# Machine-learning estimates for known or invented materials

ZrCo2–Ge(001) interface by ML-r2SCAN with HSE06 band edges (remark: this method failed a lab check) → electron barrier 0.39 eV